| crystal | space group | method | ε<sub>∞</sub> |
|---|---|---|---|
| ZnMgGeO<sub>4</sub> | No. 91 | ML-r2SCANh | 3.42 |